| formula | space group | theory | estimated minimum vertical gap between the valence and conduction bands [eV] |
|---|---|---|---|
| Li4Mn2Sn3O10 | C2/c | ML-r²SCAN+U | 1.53 |
| PdGa2O5 | P2/m | ML-hybrid DFT (HSE06) | 2.68 |
| As2O5 (arsenic pentoxide) | P6_3/mmc | ML-hybrid DFT (HSE06) | 3.17 |
| Cd2Cu4Se4ICl3O12 | C2/m | ML-hybrid DFT (HSE06) | 2.74 |
| K3NbSnSe6 | R3m | ML-r²SCAN+rVV10 | 0.81 |
| Fr3Sb(O2)4 | I-42m | ML-DFT (r2SCAN) | 3.04 |
| Li2CaF4 | Imma | ML-DFT (r2SCAN) | 7.94 |
| Li(H3PO4)(H2PO4) | P21/c | ML-DFT (r2SCAN) | 6.80 |
| ZnCrF5 | P-1 | ML-r²SCAN+U+rVV10 | 3.18 |
| BSb (boron antimonide) | R3m | ML-hybrid DFT (HSE06) | 2.48 |
| Cs8Rb4Cd3Br6Cl12 | C2/m | ML-r²SCAN+rVV10 | 4.13 |
| Cr3V5O12 | I2_13 | ML-r²SCAN+U | 0.50 |
| AgAlGe2As4 | I-4 | ML-HSEsol | 0.81 |
| CsNpO4 | P2_1/c | ML-DFT (r2SCAN) | 1.46 |
| N2C3O5 | P2_1/c | ML-r²SCAN+rVV10 | 1.90 |
| Ga2MoO6 | P6_3/mmc | ML-DFT (r2SCAN) | 1.91 |
| RbLi2LaBr6 | R-3 | ML-r²SCAN+rVV10 | 4.55 |
| LiCrF6 | R-3 | ML-r²SCAN+U | 0.74 |
| SrRhAuS3 | P2_1/m | ML-hybrid DFT (HSE06) | 1.33 |
| C6H10Cu2N20 | P-1 | ML-r²SCAN+rVV10 | 0.99 |
| C2H3N3OCr | P-1 | ML-r²SCAN+rVV10 | 2.17 |
| LaGaTe2 | R-3m | ML-r²SCAN+rVV10 | 1.39 |
| Sr2P2Se6 | Im-3 | ML-DFT (r2SCAN) | 2.58 |
| AgCuSe (copper silver selenide) | Cmcm | ML-DFT (r2SCAN) | 0.32 |
| Si4F6O2N2 | Pc | ML-hybrid DFT (HSE06) | 7.29 |
| Sb2SiSe7 | P-1 | ML-r²SCAN+rVV10 | 1.41 |
| MgCaOTe | Cmc2_1 | ML-hybrid DFT (HSE06) | 3.22 |
| SrYAuTe3 | P-3 | ML-DFT (r2SCAN) | 0.92 |
| FeB3O6 | R3c | ML-r²SCAN+U+rVV10 | 2.79 |
| Ag2CdCl4 | Fd-3m | ML-r²SCAN+rVV10 | 1.99 |
| PaAsSe4 | Cccm | ML-DFT (r2SCAN) | 0.96 |
| ZnTiTe(PO4)3 | Cc | ML-hybrid DFT (HSE06) | 1.91 |